A fitted model's guesses for real and hypothetical materials (not calculations).

## potassium antimonide in Fm-3m, cubic, S on the Sb site (SSb)
ML-HSE06 results
remark: further charges may be stable
(0/−) defect level above the top of the valence band: 1.67 eV